Compound, Theory, Remark, Result
Pbca PdS2(001) on P-4m2 CdZnTe2(100) [zincblende (110)], ML-r2SCAN+rVV10 with HSE06 band edges, -, valence-band offset (PdS2 minus CdZnTe2) 0.08 eV
SrO (100) deposited on Ca2Ge (001), ML-r2SCAN+rVV10 with HSE06 band edges, -, valence-band offset (SrO minus Ca2Ge) -3.98 eV
NaLuS2 (0001) deposited on CaCrO4 (101), ML-r2SCAN+rVV10 with HSE06 band edges, -, valence-band offset (NaLuS2 minus CaCrO4) 2.38 eV
F-43m GaP(110) on F-43m TiPtGe(110), ML-r2SCAN+rVV10 with HSE06 band edges, -, valence-band offset (GaP minus TiPtGe) -0.53 eV
"CsH (100) deposited on ilmenite-type CaSnO3 (10-14), fit 3", ML-r2SCAN+rVV10 with HSE06 band edges, -, valence-band offset (CsH minus CaSnO3) 2.48 eV
"AgSbF6 (110) deposited on TlBiS2 (10-11), fit 2", ML-r2SCAN+rVV10 with HSE06 band edges, -, valence-band offset (AgSbF6 minus TlBiS2) -2.61 eV
SrCaSi (100) deposited on InGaAs2 (100) [zincblende (110)], ML-r2SCAN+rVV10 with HSE06 band edges, -, valence-band offset (SrCaSi minus InGaAs2) 0.12 eV
SrTa4O11 (10-12) deposited on CsPbCl3 (100), ML-r2SCAN+rVV10 with HSE06 band edges, -, valence-band offset (SrTa4O11 minus CsPbCl3) -2.57 eV
RbLuS2 (10-11) deposited on tetragonal ZrO2 (001), ML-r2SCAN+rVV10 with HSE06 band edges, -, valence-band offset (RbLuS2 minus ZrO2) 2.89 eV
ZrCoBi (100) deposited on LiCl (100), ML-r2SCAN+rVV10 with HSE06 band edges, -, valence-band offset (ZrCoBi minus LiCl) 4.33 eV
"Bi2TeO5 (100) deposited on GdTaO4 (001), fit 2", ML-r2SCAN+rVV10 with HSE06 band edges, 4f levels left out, valence-band offset (Bi2TeO5 minus GdTaO4) 1.22 eV
CaMg2N2 (0001) deposited on hexagonal ZnS (10-10) [4H polytype], ML-r2SCAN+rVV10 with HSE06 band edges, -, valence-band offset (CaMg2N2 minus ZnS) 1.09 eV
Xe (100) deposited on BeO (10-10), ML-r2SCAN+rVV10 with HSE06 band edges, -, valence-band offset (Xe minus BeO) 0.41 eV
Y2Ti2O7 (110) deposited on MgF2 (110), ML-r2SCAN+rVV10 with HSE06 band edges, -, valence-band offset (Y2Ti2O7 minus MgF2) 3.04 eV
AlInP2 (112) [zincblende (110)] deposited on hexagonal CdS (10-10), ML-r2SCAN+rVV10 with HSE06 band edges, -, valence-band offset (AlInP2 minus CdS) 0.72 eV
Ca4P2O (001) deposited on BaSnO3 (110), ML-r2SCAN+rVV10 with HSE06 band edges, -, valence-band offset (Ca4P2O minus BaSnO3) 2.89 eV